{"compound": "GeSi2Te5", "space_group": "P-3m1, No. 164", "system": "(0001) facet", "method": "an ML model of the study of adsorption in HSE06 (starting from r2SCAN+rVV10's structures)", "HSE06 adsorption energy of CO [eV]": 0.0}
{"compound": "Y3AsTe3", "space_group": "P6_3/m, No. 176", "system": "(21-30) facet", "method": "ML-r2SCAN+rVV10", "surface energy [J/m²]": 0.6}
{"compound": "BL Zr5As2Te4", "method": "ML-r2SCAN+rVV10", "remark": "this method failed a lab check", "interlayer separation energy [J/m²]": 0.38}
{"compound": "C4H14F5InN2", "space_group": "Ibam, No. 72", "system": "(110) facet", "method": "ML-r2SCAN+rVV10", "IP [eV]": 8.0}
{"compound": "LaGaO3/Ba0.5Sr0.5GeO3 interface, pseudomorphic on GdScO3(001)", "method": "an ML model of a dielectric-dependent hybrid + SOC", "remark": "this method failed a lab check", "conduction band offset ΔEc (positive if lower in LaGaO3) [eV]": -3.6}
{"compound": "largely disordered Al3Ti on amorphous Al2O3", "method": "ML-r2SCAN", "remark": "a learned potential made the glass; this method failed a lab check", "gate electrode EWF [eV]": 3.6}
{"compound": "AlSb(110)/Ti2Pd3 interface", "method": "ML-r2SCAN", "interfacial energy γ [J/m²]": 0.2}
{"compound": "Li9Mo13O24 (lithium molybdenum oxide)", "space_group": "C2/m, No. 12", "method": "ML-HSE06", "clamped-ion dielectric permittivity ε(∞)": 5.3}